Estimates, from a fitted model

Caption: Fm-3m Ti0.97Ba0.03C0.98 unit cell. ML-estimated Hill shear modulus: 185 gigapascals. The ML-estimated shear modulus associated with Al2.26Ga0.74Ni2 is 73 GPa.